Estimates for ideal, clean interfaces

- Fm-3m TiC(100) on Fd-3m HfMo2(100): estimated r2SCAN+rVV10 work of separation 3.31 J/m²
- Immm V3B4(112)/Im-3m Ta(110): estimated r2SCAN+rVV10 work of separation 5.66 J/m²
- Fm-3m BaS(100) on I4/mcm SrS2(001): estimated r2SCAN+rVV10 work of separation 0.4 J/m²
- Fm-3m Pt(100)/I-43m Ca4Al6O13(100): estimated r2SCAN+rVV10 (remark: this method failed a lab check: work of separation) work of separation 1.02 J/m²
- R-3m PtCoO2(01-12)/P4/mmm MnIr(112): estimated r2SCAN+rVV10 work of separation 2.79 J/m²
- I4/mmm SrGa4(112)/Pm-3m RbCaF3(100): estimated r2SCAN+rVV10 (remark: this method failed a lab check: work of separation) work of separation 0.64 J/m²
- I4/mcm Fe2B(001) on Fm-3m Th(110): estimated r2SCAN+rVV10 work of separation 3.93 J/m²
- Pnma Co2Si(100)/Pnma PtSi(011): estimated r2SCAN+rVV10 work of separation 3.85 J/m²
- Fm-3m Na2O(111)/C2/m Lu2Si2O7(010): estimated r2SCAN+rVV10 work of separation 1.49 J/m²
- Fm-3m Al(100) on Pm-3m TiIr3(100): estimated r2SCAN+rVV10 work of separation 6.41 J/m²
- Pnna BiTaO4(010)/P-3m1 Ba5Ta4O15(0001): estimated r2SCAN+rVV10 work of separation 1.07 J/m²
- P42/mnm Ti2N(111) on Pm-3n V3Si(100): estimated r2SCAN+rVV10 work of separation 4.1 J/m²
- Sr(001) bonded to rock salt-type HfC(110): estimated r2SCAN+rVV10 (remark: this method has passed no lab check, and failed one on pairs that react) work of separation 2.44 J/m²
- Fm-3m Cu(110)/R-3m Bi2Te3(0001): estimated r2SCAN+rVV10 (remark: this method failed a lab check: work of separation) work of separation 1.11 J/m²
- Pa-3 CuS2(110) on Fm-3m Li2Se(110): estimated r2SCAN+rVV10 (remark: this method failed a lab check: work of separation) work of separation 0.96 J/m²
- Pnma NiSi(011)/P4/mbm Nb3Si2(110): estimated r2SCAN+rVV10 work of separation 3.92 J/m²